Estimates, from a fitted model

Columns: ML-estimated enthalpy of formation [eV/at.]; ML-estimated Debye temperature Θ_D [K]; ML-estimated bulk modulus [GPa]; ML-estimated melting point [K]; ML-estimated elastic modulus [GPa]
Ce2NiO3 = -3.00 365 128 2200 155
AuI₃ = -0.06 104 13.0 500 18.5
Cr₂SnO₈ = -1.61 319 31.8 900 53
CsAuBr₄ = -0.88 97.2 10.7 570 12.3
ZnCd₃(SCl₂)₂ = -1.15 200 34.0 940 37.0
LiSrO2 = -2.37 445 81 1600 111
K₉Co₂Sb₃W₃O₁₇ = -1.92 275 48.6 1100 60
SmAsSe4 (space group I41/amd) = -0.92 201 41.7 1100 44.8
Ga₃Cu = -0.09 319 78 530 107
Al₂MnIn (space group Fm3̄m, No. 225) = -0.13 341 88 1100 117
LaAl₀.₃Ni₄.₇ = -0.29 370 137 1600 160
TaO₃ = -2.91 413 148 2000 221
TePd₄ = -0.24 199 142 1300 82
CaFe₄S₇ (space group C2/c, No. 15) = -0.79 342 57 1300 79
O₂ZnN₃ = -0.27 270 24.3 480 30.7
H₂Zr₆O₁₃ (space group C2/m, No. 12) = -3.40 518 167 2000 198
Te₃H₂O₁₀ = -1.02 377 65 880 105
TmTaO4 = -3.57 403 169 2200 193
HfGeS4 = -1.09 260 43.8 1400 61
Ni₆Ge₅ (space group Ibam, No. 72) = -0.31 377 154 1100 173
Na1.5K0.5MoO3S (space group C2/m) = -1.89 275 29.1 950 36.5
Hf₂Ru (space group Fd3̄m, No. 227) = -0.53 262 162 2300 141
Yb₈Ge₃ = -0.58 178 38.3 1300 54
TlLiS₂ = -0.72 217 36.7 910 37.6
Sc₃Ni = -0.32 295 72 1300 67
CaH₄TeO₆ = -1.56 414 56 920 72
Si₂CTe₄ = 0.08 148 16.1 700 23.6
Cs₄Pr₃Pd₂Br₂₁ = -1.64 118 12.5 740 16.1
F₄RbTb = -3.97 289 55 1300 63
La₄NS₃Cl₃ = -2.53 250 59 1500 70
CaKPO4 = -3.02 479 62 1600 84
GdIn₄Se₄ = -0.86 190 38.2 1100 49.7